# Estimates from a network trained on simulations (not calculations)

Within ML-HSE06, cubic Ni3Si (Pm-3m, No. 221) is found to have a predicted band gap of 0.00 eV. Within ML-HSE06, trigonal Ba9In3SiO3 (P-3m1, No. 164) is found to have a predicted band gap of 0.00 eV. cubic Sn2(BF4)F3 (P2_13, No. 198) was studied in ML-GW (G₀W₀@r2SCAN), where its predicted band gap equals 7.73 eV. Within ML-GW (G₀W₀@HSE06), tetragonal Rb4MnGa3O8(OH)4 (P-4, No. 81) is found to have a predicted band gap of 4.12 eV. Within ML-HSE06, monoclinic NaTi2Ge2NOF18 (P2_1, No. 4) is found to have a predicted band gap of 5.15 eV. Within ML-HSE06, orthorhombic ZnGe2I6 (Fdd2, No. 43) is found to have a predicted band gap of 2.91 eV. Within ML-HSEsol, rhombohedral Ag7ScGa6O14 (R-3, No. 148) is found to have a predicted band gap of 2.33 eV. monoclinic K7O2Br3 (P2_1, No. 4) was studied in ML-HSE06, where its predicted band gap equals 2.27 eV. hexagonal Pb2UO2(AsO4)2 (P-62m, No. 189) was studied in ML-HSE06, where its predicted band gap equals 3.61 eV. orthorhombic Li2MgSnSe4 (Pmn2_1, No. 31) was studied in ML-HSE06, where its predicted band gap equals 2.69 eV. Cs7Mn4F15 (P21/c) was studied in ML-HSE06, where its predicted band gap equals 4.80 eV. monoclinic Si14H14N2O6Sn (C2/c, No. 15) was studied in ML-HSE06, where its predicted band gap equals 3.58 eV. TlZn2NbO6 (R-3) was studied in ML-HSE06, where its predicted band gap equals 3.13 eV. Within ML-HSE06, Zn2Ni2O5 (Cmm2) is found to have a predicted band gap of 1.02 eV. hexagonal LaMgAl11O19 (P6_3mc, No. 186) was studied in ML-HSE06, where its predicted band gap equals 6.51 eV. trigonal In3Ag4BiTe2Se5 (P3m1, No. 156) was studied in ML-HSE06, where its predicted band gap equals 0.00 eV.